Sr3Si8P14 (P21/c), Si on Sr's site, in the growth that favours it most by ML-r2SCAN with HSE06 band edges (remark: further charges may be stable) -> formation energy with Fermi level in mid gap 1.67 eV
Ruddlesden-Popper Ca₃Ti₂O₇, Hᵢ defect, in the growth environment that most promotes this defect by ML-r2SCAN with HSE06 band edges (remark: further charges may be stable) -> formation energy with Fermi level in mid gap -0.08 eV
tetragonal ordered CuIn₀.₅Al₀.₅S₂ (I-42m, #121), Hᵢ defect, in the growth environment that most promotes this defect by ML-r2SCAN with HSE06 band edges (remark: further charges may be stable) -> formation energy with Fermi level in mid gap 1.71 eV
FrP5 (Immm), Fr on P's site, in the growth that favours it most by ML-r2SCAN+rVV10 with HSE06 band edges (remark: further charges may be stable) -> formation energy with Fermi level in mid gap 2.51 eV